Learned estimates of DFT results for materials that may not exist (not calculations):

## SrSeO3 [P21/m], Er on Sr's site, in the growth that favours it most
ML-r2SCAN with HSE06 band edges results
remark: further charges may be stable
defect formation enthalpy with the Fermi energy at midgap: 1.00 eV

## CdSe₂O₃·2H₂O [P2₁/c]
ML-r2SCAN+D4 results
static k value: 6.6

## Ir [Fm3̄m], Pt at infinite dilution
ML-r2SCAN meta-GGA results
solution energy E_sol (elemental solute reference): 0.26 eV

## Sr₃ScCrO₆(415̄0) [R3̄c]
ML-r2SCAN+U+rVV10 results
surface energy per unit area: 1.55 J m⁻²